Estimates from a network trained on simulations for real and hypothetical materials:

ML-r2SCAN meta-GGA run on Ti8In4BC3 [P-3m1, trigonal] finished: energy of formation = -0.70 eV per atom
ML-r2SCAN meta-GGA run on crystalline Zr3Sc electrode on amorphous Al2O3 (remark: a learned potential made the glass; this method failed a lab check) finished: effective work function = 3.54 eV